Properties predicted by machine learning (not calculations).

We ran ML-HSE06 on Mo₃ZnLa₃CaO₁₄ (P2₁/c, No. 14) and found that its estimated energy band gap is 1.5 eV.
When Nb2TcBi3TeO14 (Pna21) is calculated with ML-HSE06, the estimated energy band gap is 2.2 eV.
When Bi₂TeO₂ (R3m, No. 160) is calculated with ML-GW (G₀W₀@r2SCAN), the estimated energy band gap is 0.9 eV.
When Fe₃V₂Mn₃Sr₃As₈ (R3̄m, No. 166) is calculated with ML-HSE06, the estimated energy band gap is 0.0 eV.